Surrogate-model predictions (not first-principles results):

ML-r2SCAN run on AuCu₃Sc₄ [Pmmm] finished: bulk elastic modulus = 102 GPa
ML-r2SCAN run on Zn₂Ba₅Si₂ [Ima2] finished: ΔEf = -0.31 eV/atom
ML-r²SCAN+rVV10 run on MoWSnO₇ [Cm] finished: ΔEf = -2.06 eV/atom
ML-r2SCAN run on Mn₂CrC [Cmcm] finished: shear modulus μ = 106 GPa
ML-r²SCAN+rVV10 with HSE06 band edges run on Sn₂Zr₃Se₈ [C2/m], P substitutional on Se, under the most favorable growth conditions for the defect (remark: further charges may be stable) finished: formation energy with the Fermi level at midgap = 0.76 eV
ML-r2SCAN run on amorphous Si53Al42Y5 oxynitride with 24% N (remark: a learned potential made the glass) finished: energy of formation (E_form) = -2.53 eV/atom
ML-r2SCAN run on Ta₂O₅ [Fdd2] finished: static relative permittivity = 32.1
ML-r²SCAN with HSE06 band edges run on Bi₂Sr₂O₂Se₃ [C2/m], Sn substitutional on Bi, under the most favorable growth conditions for the defect (remark: further charges may be stable) finished: formation energy with the Fermi level at midgap = 0.64 eV